Learned estimates of DFT results for real and hypothetical materials (not calculations)

Task: estimate the ML-r2SCAN+rVV10 with HSE06 band edges result for Se on Ba's site in BaPtSe3 in Pnma (remark: further charges may be stable).
Answer: charge-state transition level (+/0) referenced to the VBM 0.25 eV

Q: What does ML-r²SCAN give for amorphous aluminum magnesium oxide (Al0.88Mg0.12O1.44) (remark: a learned potential made the glass)?
A: The E_form is -3.08 eV/atom.

Q: What does ML-r2SCAN with HSE06 band edges give for Al vacancy in BeAlPS in R3m (in the growth that favours it most) (remark: further charges may be stable)?
A: The defect formation enthalpy with the Fermi energy at midgap is 3.59 eV.

Q: What does ML-r2SCAN+rVV10 give for Pa (101) (I4/mmm) on top of MgRh2O4 (100) (Fd-3m) (remark: this method failed a lab check)?
A: The work of separation is 6.79 J/m^2.